Task: estimate the ML-DD-RSH-CAM result for Si incorporated on the P sublattice (SiP) in AgP$_{15}$ [P$\bar{1}$] (remark: further charges may be stable).
Answer: (0/-) level relative to the valence band maximum 0.68 eV

Q: What does ML-HSE give for Cl incorporated on the S sublattice (ClS) in As$_{2}$S$_{3}$ [P2$_{1}$/c] (remark: further charges may be stable)?
A: The (0/-) level relative to the valence band maximum is 2.14 eV.

Task: estimate the ML-r2SCAN with HSE06 band edges result for Fe incorporated on the Ta sublattice (FeTa) in M-LiO$_{8}$Ta$_{3}$ (remark: further charges may be stable).
Answer: (0/-) level relative to the valence band maximum 1.80 eV

Q: What does ML-HSE give for Mg incorporated on the Ca sublattice (MgCa) in orthorhombic Ca$_{2}$Ge (remark: further charges may be stable)?
A: The (0/-) level relative to the valence band maximum is 0.85 eV.

Q: What does ML-HSE give for Ni incorporated on the Cd sublattice (NiCd) in AgAlCd$_{2}$S$_{4}$ [I$\bar{4}$2m] (remark: further charges may be stable)?
A: The (0/-) level relative to the valence band maximum is 1.98 eV.

Task: estimate the ML-DD-RSH-CAM result for the Ge self-interstitial (Ge$_\text{i}$) in Ca$_{2}$GeSe$_{4}$ [Pnma] (remark: further charges may be stable).
Answer: (0/-) level relative to the valence band maximum 2.88 eV

Q: What does ML-r²SCAN give for N incorporated on the O sublattice (NO) in O$_{2}$Si [P3$_{2}$21] (remark: further charges may be stable)?
A: The (0/-) level relative to the valence band maximum is 3.68 eV.

Task: estimate the ML-DD-RSH-CAM result for Mg incorporated on the O sublattice (MgO) in KLaNaNbO$_{5}$ [P4/nmm] (remark: further charges may be stable).
Answer: (0/-) level relative to the valence band maximum 5.78 eV

Q: What does ML-r2SCAN with HSE06 band edges give for Mg incorporated on the In sublattice (MgIn) in HInO$_{4}$Te [P$\bar{1}$] (remark: further charges may be stable)?
A: The (0/-) level relative to the valence band maximum is 1.38 eV.

Q: What does ML-r2SCAN+rVV10 with HSE06 band edges give for F incorporated on the S sublattice (FS) in BCuSSe [Cc] (remark: further charges may be stable)?
A: The (0/-) level relative to the valence band maximum is 1.66 eV.

Task: estimate the ML-DD-RSH-CAM result for Au incorporated on the Ge sublattice (AuGe) in As$_{6}$Ca$_{2}$Ge$_{2}$Li$_{4}$Mg [C2/m] (remark: further charges may be stable).
Answer: (0/-) level relative to the valence band maximum 0.32 eV

Q: What does ML-r2SCAN with HSE06 band edges give for a vacant Si site (VSi) in MgMnO$_{6}$Si$_{2}$ [C2/c] (remark: further charges may be stable)?
A: The (0/-) level relative to the valence band maximum is 1.59 eV.

Q: What does ML-r2SCAN with HSE06 band edges give for an Al-on-Ca antisite (AlCa) in Al$_{2}$Ca$_{3}$Ge$_{3}$O$_{12}$ [Ia$\bar{3}$d] (remark: further charges may be stable)?
A: The (0/-) level relative to the valence band maximum is 5.07 eV.

Task: estimate the ML-r2SCAN with HSE06 band edges result for a vacant Ag site (VAg) in AgNiScSe$_{3}$ [P2$_{1}$2$_{1}$2$_{1}$] (remark: further charges may be stable).
Answer: (0/-) level relative to the valence band maximum 0.02 eV

Q: What does ML-r2SCAN with HSE06 band edges give for P vacancy in Ta4Co5P5 [I-4] (remark: further charges may be stable)?
A: The (0/-) level relative to the valence band maximum is 1.31 eV.

Q: What does ML-HSE give for F incorporated on the O sublattice (FO) in Au$_{2}$O$_{7}$Se$_{2}$ [Pba2] (remark: further charges may be stable)?
A: The (0/-) level relative to the valence band maximum is 2.42 eV.